Within ML-HSE06 + SOC, GaSb/In0.375Ga0.625As0.5Sb0.5 on GaSb(110) (remark: this method failed a lab check) is found to have a VBM of the first layer relative to the second layer of 0.2 eV.

Within ML-HSE06 + SOC, a Si0.90625Ge0.03125Sn0.0625/Ge heterostructure, pseudomorphic on InP(001) (remark: this method failed a lab check) is found to have a VBM of the first layer relative to the second layer of -0.4 eV.

Within ML-HSE06 + SOC, a Si0.09375Ge0.90625/Si0.875Sn0.125 heterostructure, pseudomorphic on Si0.75Ge0.25(001) (remark: this method failed a lab check) is found to have a VBM of the first layer relative to the second layer of 0.5 eV.

Within ML-HSE06 + SOC, Zn0.1875Mg0.8125Se/Zn0.3125Mg0.6875Se on InP(001) (remark: this method failed a lab check) is found to have a VBM of the first layer relative to the second layer of -0.1 eV.